Machine-learning estimates for known or invented materials (not calculations):

Q: What does ML-DFT-r2SCAN give for amorphous SiO2/HfO2 with an oxide layer of 75% Pa and 25% Gd (remark: a learned potential made the glass; this method failed a lab check; the HfO2 is largely crystalline)?
A: The threshold shift is -0.19 V.

Task: estimate the ML-r²SCAN+D3 result for amorphous Si31Ge43Se13S13 (remark: a learned potential made the glass).
Answer: formation energy -0.1 eV/atom

Task: estimate the ML model of a learned potential result for non-crystalline Te-Si-Ge (31 at.% Si and 22 at.% Ge, balance Te).
Answer: density 4.5 g/cm³

Task: estimate the ML-r²SCAN with HSE06 band edges result for N$_{\mathrm{O}}$ in Ho$_2$O$_6$Cr in C2/c (remark: further charges may be stable; 4f levels left out).
Answer: transition level above valence band (0/-1) 1.7 eV

Q: What does ML-DFT-r2SCAN give for Ti$_5$Ir$_7$Sc in Cm?
A: The energy of formation is -1.0 eV per atom.

Task: estimate the ML-HSE06 + spin-orbit coupling result for the interface of Ga$_{0.5625}$Al$_{0.4375}$As with Si$_{0.46875}$Ge$_{0.40625}$Sn$_{0.125}$ on a (001) AlP$_{0.625}$Sb$_{0.375}$ substrate (remark: this method failed a lab check).
Answer: electron barrier from the first layer into the second -0.4 eV

Task: estimate the ML-DFT-r2SCAN result for amorphous B40Ti23Ta26W11 (remark: a learned potential made the glass).
Answer: density 10.7 g/cm³

Task: estimate the ML-DFT-r2SCAN result for the Ag$_{10}$Ni$_9$InZr$_2$ (310) surface in I-43m.
Answer: surface energy 1.4 J/m²

Q: What does ML-DFT-r2SCAN give for the (0001) surface of TeFe3 in R-3m?
A: The work function is 4.4 eV.

Q: What does ML-r²SCAN+rVV10 give for AuYS$_2$ in P-42$_1$m?
A: The hole mass is 0.7 m_e.

Q: What does ML-r²SCAN+rVV10 give for Cd$_3$Na$_2$Te$_4$ in P-3m1?
A: The bulk modulus is 29 GPa.

Task: estimate the ML-DFT-r2SCAN result for PtFe$_6$Nb$_5$ in Immm.
Answer: estimated band gap 0.0 eV

Q: What does ML-r²SCAN+rVV10 give for amorphous Al83La17 oxynitride with 47% N (remark: a learned potential made the glass)?
A: The density is 3.9 g/cm³.

Task: estimate the ML-r²SCAN+rVV10 with HSE06 band edges result for interstitial Na in NaBr·2H2O in P21/c (in the growth that favours it most) (remark: further charges may be stable).
Answer: formation energy with Fermi level in mid gap 0.8 eV

Q: What does ML-DFT-r2SCAN give for V$_{\mathrm{Zr}}^{×}$ in Sn$_2$Zr$_2$Hf$_3$ in C2/m (Zr-rich)?
A: The defect formation energy is 2.2 eV.

Q: What does ML-r²SCAN with HSE06's shift give for non-crystalline Si$_{21.5}$Hf$_{15.5}$O$_{40.9}$N$_{22}$ (remark: a learned potential made the glass; this method failed a lab check)?
A: The estimated Tauc gap is 4.2 eV.

Task: estimate the ML-r²SCAN+rVV10 result for fcc Au(111)/rhombohedral Bi$_2$Se$_3$(0001) (remark: this method failed a lab check).
Answer: work of separation 0.6 J/m²

Task: estimate the ML-DFT-r2SCAN result for Cd dissolved in Co at 600 K.
Answer: free energy of segregation to grain boundaries -0.7 eV

Q: What does ML-r²SCAN+rVV10 with HSE06 band edges give for V$_{\mathrm{S}}$ in TiCu$_2$K$_2$S$_4$ in P4$_2$/mcm (remark: further charges may be stable)?
A: The transition level above valence band (0/-1) is 2.5 eV.

Q: What does ML-DFT-r2SCAN give for the Pd$_4$MnZr (311) surface in F-43m?
A: The surface energy is 1.6 J/m².

Q: What does ML-DFT-HSE06 give for ordered Na$_{1.2}$Li$_{1.8}$LuSe$_{1.2}$S$_{1.8}$ in Cc?
A: The estimated band gap is 3.3 eV.

Q: What does ML-DFT-r2SCAN give for non-crystalline Si$_{36.7}$Y$_{1.9}$O$_{31.3}$N$_{30.1}$ (remark: a learned potential made the glass)?
A: The static dielectric constant is 6.8.

Q: What does ML-DFT-HSE06 give for ordered Na$_{0.5}$Li$_{0.5}$LaOTe in P2$_1$2$_1$2$_1$?
A: The estimated band gap is 3.1 eV.

Q: What does ML-DFT-HSE06 give for amorphous As43Ga5Se34Te18 (remark: a learned potential made the glass)?
A: The estimated gap without tail states is 1.8 eV.